{"compound": "amorphous Nb-doped Ta2O5 (22 cation % Nb)", "method": "ML-r2SCAN meta-GGA", "remark": "a learned potential made the glass", "static dielectric constant": 20}
{"compound": "amorphous indium zinc zirconium silicon oxide (In0.48Zn0.31Zr0.15Si0.06O1.45)", "method": "ML-r2SCAN meta-GGA", "remark": "a learned potential made the glass", "static dielectric constant": 16}
{"compound": "amorphous La34Ti28W24Hf14 oxide", "method": "ML-r2SCAN meta-GGA", "remark": "a learned potential made the glass", "static dielectric constant": 20}
{"compound": "amorphous S-Ge-Si-Te (30 at.% Ge, 25 at.% Si and 9 at.% Te, balance S)", "method": "ML-r2SCAN meta-GGA", "remark": "a learned potential made the glass", "static dielectric constant": 12}
{"compound": "amorphous Si85Mo10Ge5 oxide", "method": "ML-r2SCAN meta-GGA", "remark": "a learned potential made the glass", "static dielectric constant": 4.3}
{"compound": "amorphous As-Se-Te (38 at.% Se and 18 at.% Te, balance As)", "method": "ML-r2SCAN meta-GGA", "remark": "a learned potential made the glass", "static dielectric constant": 15}
{"compound": "amorphous Te56Ba27Nb17 oxide", "method": "ML-r2SCAN meta-GGA", "remark": "a learned potential made the glass", "static dielectric constant": 18}
{"compound": "amorphous tantalum calcium boron oxide (Ta0.75Ca0.19B0.06O2.155)", "method": "ML-r2SCAN meta-GGA", "remark": "a learned potential made the glass", "static dielectric constant": 17}
{"compound": "amorphous Si0.533N0.467:H (40 at.% H, mass density 2.353 g cm⁻³)", "method": "ML-r2SCAN meta-GGA", "remark": "a learned potential made the glass", "static dielectric constant": 6.9}
{"compound": "amorphous Si55Y28Al17 oxynitride with 50% N", "method": "ML-r2SCAN meta-GGA", "remark": "a learned potential made the glass", "static dielectric constant": 11}
{"compound": "amorphous Sb64Ta36 oxide", "method": "ML-r2SCAN meta-GGA", "remark": "a learned potential made the glass", "static dielectric constant": 18}
{"compound": "amorphous Te-Ge-Se (39 at.% Ge and 9 at.% Se, balance Te)", "method": "ML-r2SCAN meta-GGA", "remark": "a learned potential made the glass", "static dielectric constant": 26}
{"compound": "amorphous Ge oxynitride with 50% N", "method": "ML-r2SCAN meta-GGA", "remark": "a learned potential made the glass", "static dielectric constant": 10}
{"compound": "amorphous titanium tantalum scandium zirconium oxide (Ti0.62Ta0.21Sc0.13Zr0.04O2.04)", "method": "ML-r2SCAN meta-GGA", "remark": "a learned potential made the glass", "static dielectric constant": 26}
{"compound": "amorphous Ga28Si13Bi59", "method": "ML-r2SCAN meta-GGA", "remark": "a learned potential made the glass", "static dielectric constant": 27}
{"compound": "amorphous IGTO (Sn:Ga:In = 42:36:22)", "method": "ML-r2SCAN meta-GGA", "remark": "a learned potential made the glass", "static dielectric constant": 14}
{"compound": "amorphous Te-As-Se-Ge (22 at.% As, 22 at.% Se and 19 at.% Ge, balance Te)", "method": "ML-r2SCAN meta-GGA", "remark": "a learned potential made the glass", "static dielectric constant": 17}
{"compound": "amorphous Ge31S41Te28", "method": "ML-r2SCAN meta-GGA", "remark": "a learned potential made the glass", "static dielectric constant": 12}
{"compound": "amorphous AlHfON (23.1 at.% Al, 18.9 at.% Hf, 29 at.% O and 29 at.% N)", "method": "ML-r2SCAN meta-GGA", "remark": "a learned potential made the glass", "static dielectric constant": 16}
{"compound": "amorphous zirconium tantalum lanthanum oxide (Zr0.55Ta0.22La0.23O1.995)", "method": "ML-r2SCAN meta-GGA", "remark": "a learned potential made the glass", "static dielectric constant": 23}
{"compound": "amorphous aluminum lanthanum hafnium titanium oxide (Al0.43La0.27Hf0.25Ti0.05O1.65)", "method": "ML-r2SCAN meta-GGA", "remark": "a learned potential made the glass", "static dielectric constant": 17}
{"compound": "amorphous In49Hf34As17 oxide", "method": "ML-r2SCAN meta-GGA", "remark": "a learned potential made the glass", "static dielectric constant": 16}
{"compound": "amorphous As-Si (36 at.% Si, balance As)", "method": "ML-r2SCAN meta-GGA", "remark": "a learned potential made the glass", "static dielectric constant": 12}
{"compound": "amorphous yttrium aluminum hafnium oxide (Y0.43Al0.43Hf0.14O1.57)", "method": "ML-r2SCAN meta-GGA", "remark": "a learned potential made the glass", "static dielectric constant": 15}